ML estimates for real and hypothetical materials (not calculations)

[an ML model of a dielectric-dependent hybrid+SOC] Ca0.5Pb0.5HfO3/KTa0.75Nb0.25O3 heterojunction (substrate: LaScO3(001)) (remark: this method failed a lab check): electron barrier from the first layer into the second = -1.96 eV
[an ML model of a dielectric-dependent hybrid+SOC] SrZr0.25Hf0.75O3/PbHf0.75Sn0.25O3 heterojunction (substrate: BaZrO3(001)) (remark: this method failed a lab check): electron barrier from the first layer into the second = -1.64 eV
[an ML model of a dielectric-dependent hybrid+SOC] KNbO3/Sr0.5Ca0.5Sn0.25Ti0.75O3 on CaZrO3(001) (remark: this method failed a lab check): electron barrier from the first layer into the second = 0.78 eV
[an ML model of a dielectric-dependent hybrid+SOC] β-Al1.25Ga0.75O3/β-Al1.5Ga0.5O3 heterojunction (substrate: β-Ga2O3(001)) (remark: this method failed a lab check): electron barrier from the first layer into the second = 0.16 eV
[an ML model of a dielectric-dependent hybrid+SOC] KNbO3/PbZr0.25Ge0.75O3 heterojunction (substrate: BiInO3(001)) (remark: this method failed a lab check): electron barrier from the first layer into the second = 0.63 eV
[an ML model of a dielectric-dependent hybrid+SOC] β-Ga2O3/β-Al1.5Ga0.5O3 heterojunction (substrate: β-Al0.5In0.5GaO3(010)) (remark: this method failed a lab check): electron barrier from the first layer into the second = 1.37 eV
[an ML model of a dielectric-dependent hybrid+SOC] KTaO3/NaSbO3 on SrTiO3(001) (remark: this method failed a lab check): electron barrier from the first layer into the second = -1.04 eV
[an ML model of a dielectric-dependent hybrid+SOC] SrZr0.75Ti0.25O3/BiAl0.25Sc0.75O3 on CaTiO3(001) (remark: this method failed a lab check): electron barrier from the first layer into the second = -0.14 eV
[an ML model of a dielectric-dependent hybrid+SOC] β-Al1.5Ga0.5O3/β-Al0.25In0.25Ga1.5O3 on β-In0.5Ga1.5O3(−201) (remark: this method failed a lab check): electron barrier from the first layer into the second = -0.97 eV
[an ML model of a dielectric-dependent hybrid+SOC] SrHf0.5Ti0.5O3/Sr0.5Pb0.5TiO3 heterojunction (substrate: SrTiO3(001)) (remark: this method failed a lab check): electron barrier from the first layer into the second = -0.94 eV
[an ML model of a dielectric-dependent hybrid+SOC] PbZrO3/K0.5Ag0.5NbO3 heterojunction (substrate: SrZrO3(001)) (remark: this method failed a lab check): electron barrier from the first layer into the second = -1.23 eV
[an ML model of a dielectric-dependent hybrid+SOC] LaScO3/LaAl0.5Sc0.5O3 heterojunction (substrate: SrTiO3(001)) (remark: this method failed a lab check): electron barrier from the first layer into the second = 0.05 eV
[an ML model of a dielectric-dependent hybrid+SOC] BaTiO3/K0.5Na0.5NbO3 heterojunction (substrate: KNbO3(001)) (remark: this method failed a lab check): electron barrier from the first layer into the second = -0.36 eV
[an ML model of a dielectric-dependent hybrid+SOC] β-Al0.25In0.25Ga1.5O3/β-Al0.75In0.5Ga0.75O3 heterojunction (substrate: β-AlGaO3(010)) (remark: this method failed a lab check): electron barrier from the first layer into the second = -0.08 eV
[an ML model of a dielectric-dependent hybrid+SOC] CaSnO3/LaScO3 heterojunction (substrate: NaNbO3(001)) (remark: this method failed a lab check): electron barrier from the first layer into the second = 1.93 eV
[an ML model of a dielectric-dependent hybrid+SOC] CaSn0.5Ge0.5O3/SrSnO3 heterojunction (substrate: SrTiO3(001)) (remark: this method failed a lab check): electron barrier from the first layer into the second = -0.11 eV